Crystal, Symmetry, Method, Remark, Result
tetragonal Ti₅Mn₃ZnCrGa₂, P4/mmm, ML-DFT (r2SCAN), -, bulk modulus 104 GPa
hexagonal WRu₃, P6̄m2, ML-DFT (r2SCAN), without LO-TO splitting, highest zone-center phonon frequency 219 cm⁻¹
TiN(001) on MgTiO3(10−14) (ilmenite structure), -, ML-r²SCAN+rVV10, this method failed a lab check, work of separation 1.04 J/m²
β-Ga₂O₃/β-AlGaO₃ on β-AlIn₀.₅Ga₀.₅O₃(2̄01), -, an ML model of a dielectric-dependent hybrid with spin–orbit coupling, this method failed a lab check, hole barrier from the first layer into the second 0.16 eV